Estimates from a network trained on simulations for materials that may not exist:

Within ML-RPBE, a (331) slab of TiWN2 (Fd-3m, #227) is found to have an energy of hydrogen adsorption with the revised Perdew–Burke–Ernzerhof (RPBE) functional of -0.61 eV.
the CuAu(101)/LaOBr(001) (matlockite type) interface was studied in ML-r2SCAN+rVV10 with HSE06 band edges, where its electron Schottky barrier equals 1.77 eV.
A dilute Fe solute in W (Im-3m) was studied in ML-r2SCAN, where its ΔH_sol (elemental solute reference) equals 0.96 eV.
Within ML-r2SCAN, Sr2PtGe3 (Pmm2) is found to have an estimated band gap E_g of 0.00 eV.
Within ML-r2SCAN, BaTaF7 (P2_1/c, #14) is found to have an incompressibility of 40.2 GPa.
LaCdTl (P6_3/mmc, #194) was studied in ML-r2SCAN, where its plasma energy equals 2.80 eV.
Within ML-r2SCAN, PH9C12Br2O4 (Pc) (remark: without LO-TO splitting) is found to have a maximum zone-center phonon frequency (no LO-TO splitting) of 3203 1/cm.
Hg0.4375Mg0.5625Se/In0.875Ga0.125Sb on Al0.5625Ga0.4375Sb(001) was studied in ML-HSE06 with spin–orbit coupling (remark: this method failed a lab check), where its band offset VBM(first layer) − VBM(second layer) equals -1.63 eV.